Machine-learning estimates, not calculations

TaRu(110) on top of tetragonal MoO$_2$(100) by surrogate r²SCAN+rVV10 => work of separation 3.36 J/m²
SrF$_2$(110) on top of Sr$_2$In$_2$O$_5$(100) by surrogate r²SCAN+rVV10 => work of separation 0.95 J/m²
I4/mmm Gd2BiO2(001) on Fd-3m ZrMo2(110) by surrogate r²SCAN+rVV10 => work of separation 2.98 J/m²
Ti$_5$Al$_2$C$_3$(0001) on top of TlSbTe$_2$(0001) by surrogate r²SCAN+rVV10 (remark: this method failed a lab check: work of separation) => work of separation 2.36 J/m²
V$_3$Sb(110) on top of Co$_2$MnSn(110) by surrogate r²SCAN+rVV10 => work of separation 4.59 J/m²
V$_2$GaC(0001) on top of TaP(103) by surrogate r²SCAN+rVV10 => work of separation 4.28 J/m²
Pnnm CrB4(100) on P213 FeSi(100) by surrogate r²SCAN+rVV10 (remark: this method failed a lab check: work of separation) => work of separation 4.4 J/m²
ZrSiSe(001) on top of Ni$_3$Si(100) by surrogate r²SCAN+rVV10 => work of separation 2.13 J/m²
Ca$_2$Pt$_3$O$_8$(0001) on top of tetragonal ZrO$_2$(101) by surrogate r²SCAN+rVV10 => work of separation 0.6 J/m²
P63/mmc Ti3AlC2(0001) on P63/mmc InSe(0001) by surrogate r²SCAN+rVV10 (remark: this method failed a lab check: work of separation) => work of separation 2.38 J/m²
WN(0001) on top of MoB$_2$(10$\bar{1}$1) by surrogate r²SCAN+rVV10 => work of separation 5.83 J/m²
Ti(0001) on ZrO2(−111) (baddeleyite structure) by surrogate r²SCAN+rVV10 (remark: this method failed a lab check: a work of adhesion's change between two substrates) => work of separation 2.57 J/m²
Ta(111) on top of Nb$_5$N$_6$(0001) by surrogate r²SCAN+rVV10 => work of separation 4.3 J/m²
NiSi$_2$(111) on top of ZrRu(100) by surrogate r²SCAN+rVV10 => work of separation 4.57 J/m²
Ni$_3$Si(110) on top of trigonal GeO$_2$(10$\bar{1}$1) by surrogate r²SCAN+rVV10 (remark: this method failed a lab check: work of separation) => work of separation 2.51 J/m²
film of Al$_3$Sc(111) on Ta-terminated TaN(10$\bar{1}$2) (tungsten carbide type) by surrogate r²SCAN+rVV10 (remark: this method has passed no lab check, and failed one on pairs that react) => work of separation 3.1 J/m²
CaI$_2$(0001) on top of InAs(111)A by surrogate r²SCAN+rVV10 => work of separation 0.2 J/m²
film of Ba(110) on FeB-type TiSi(210) by surrogate r²SCAN+rVV10 (remark: this method has passed no lab check, and failed one on pairs that react) => work of separation 1.6 J/m²
CoGe(110) on top of LuPd(110) by surrogate r²SCAN+rVV10 => work of separation 2.91 J/m²
BiTi$_8$O$_7$(010) on top of Na$_2$PtO$_2$(001) by surrogate r²SCAN+rVV10 (remark: this method failed a lab check: work of separation) => work of separation 1.07 J/m²
Mo$_2$N(100) on top of MgBr$_2$(0001) by surrogate r²SCAN+rVV10 (remark: this method failed a lab check: work of separation) => work of separation 0.38 J/m²
Al(110) on top of Li$_2$Te(111) by surrogate r²SCAN+rVV10 (remark: this method failed a lab check: work of separation) => work of separation 0.45 J/m²
P63/mmc Ti3SiC2(10-12) on I41/amd MoB(001) by surrogate r²SCAN+rVV10 => work of separation 4.22 J/m²
CuCl(110) on top of RbLaO$_2$(10$\bar{1}$4) by surrogate r²SCAN+rVV10 => work of separation 0.63 J/m²
LaNi$_2$(111) on top of V$_5$Si$_3$(101) by surrogate r²SCAN+rVV10 => work of separation 2.77 J/m²
FeNi$_3$(100) on top of BaO(100) by surrogate r²SCAN+rVV10 (remark: this method failed a lab check: work of separation) => work of separation 0.69 J/m²
Bi(0001) on top of Si(111) by surrogate r²SCAN+rVV10 (remark: this method failed a lab check: work of separation) => work of separation 1.13 J/m²
Pt(111) on top of SrN$_2$O$_6$(111) by surrogate r²SCAN+rVV10 (remark: this method failed a lab check: work of separation) => work of separation 0.46 J/m²
Im-3m Fe(100) on Pm-3m TbZn(110) by surrogate r²SCAN+rVV10 => work of separation 3.2 J/m²
Mo$_2$N(101) on top of CrO$_2$(110) by surrogate r²SCAN+rVV10 => work of separation 3.55 J/m²
Pt$_3$Ge(101) on top of CuTe(001) by surrogate r²SCAN+rVV10 => work of separation 0.91 J/m²
ZrRh$_3$(110) on top of AlB2-type YSi$_2$(10$\bar{1}$0) by surrogate r²SCAN+rVV10 => work of separation 4.56 J/m²